Crystal, Symmetry, Theory, Energy of adsorption Ead of hydrogen at the BEEF-vdW level [eV]
YNi3Si(103), "P4mm, #99", "ML-BEEF-vdW, on RPBE's structures", -0.6